Ca4ScSn3 in I4/mcm / ML-r2SCAN, quasi-harmonic to first order / r²SCAN orientation-averaged coefficient of linear thermal expansion at room temperature 15.4 ppm/°C
indium monosulfide (InS) in No. 58, H$_\text{i}$ / an ML model of the study of a defect (r2SCAN, against HSE06's band edges) (remark: further charges may be stable) / defect formation energy at mid-gap under the most favorable growth conditions 1.26 eV
β-Ga$_{1.75}$In$_{0.25}$O$_{3}$/β-In$_{0.5}$Al$_{1.5}$O$_{3}$ heterojunction (substrate: β-Al$_{0.25}$Ga$_{1.75}$O$_{3}$($\bar{2}$01)) / an ML model of a dielectric-dependent hybrid + spin-orbit coupling (remark: this method failed a lab check) / band offset CBM(β-Al$_{1.5}$In$_{0.5}$O$_{3}$) − CBM(β-In$_{0.25}$Ga$_{1.75}$O$_{3}$) 1.03 eV
C$_{14}$H$_{12}$F$_{2}$MnO$_{6}$ in No. 14 / ML-r2SCAN+rVV10 / effective mass of a hole (m*$_{h}$) 28.0 m₀
film of P$\bar{3}$m1 CaZn$_{2}$P$_{2}$(0001) on P4$_{2}$/mnm SnO$_{2}$(101) / ML-r2SCAN+rVV10 with HSE06 band edges / band offset VBM(CaZn$_{2}$P$_{2}$) − VBM(SnO$_{2}$) 2.88 eV
PaAuO$_{4}$ in No. 13 / ML-r2SCAN / bulk modulus B$_{0}$ 140 GPa
Rh on AlN(000-1) / ML-r2SCAN / interface energy 2.28 J/m^2
Sr2Nb2O7 in Imma, interstitial O / ML-HSE06 (remark: further charges may be stable) / donor level (+/0) above E$_{v}$ 1.06 eV
K4Ga2Si8O21 in P21/c / ML-r2SCAN / average electron effective mass 0.51 m₀
Al$_{9}$TaSc$_{2}$ in No. 123 / ML-r2SCAN / bare plasma frequency ω$_{pl}$ 4.87 eV
glassy C$_{0.55}$N$_{0.24}$Te$_{0.21}$ (ρ = 2.791 g/cm³) / ML-r2SCAN+rVV10 (remark: a learned potential made the glass) / Young's modulus of elasticity 189 GPa
amorphous SiO$_{2}$/HfO$_{2}$ with a mixed-oxide dipole layer (50% Ag, 50% Te) / ML-r2SCAN (remark: a learned potential made the glass; this method failed a lab check; the HfO2 is largely crystalline) / ΔV$_{T}$ -0.912 V
Al$_{5}$Ru$_{12}$Zr$_{9}$Cs$_{2}$As$_{2}$ in No. 115 / ML-r2SCAN / shear elastic modulus 39.3 GPa
glassy Si$_{0.56}$Sc$_{0.44}$O$_{1.78}$ / ML-r2SCAN (remark: a learned potential made the glass) / static dielectric constant ε$_{0}$ 8.8
In$_{7}$Ru$_{4}$Ag in No. 5 / ML-r2SCAN / shear elastic modulus 52 GPa
Ni(111) on TiN(110) (rock salt structure) / ML-r2SCAN+rVV10 (remark: this method failed a lab check) / work of separation 3.60 J/m^2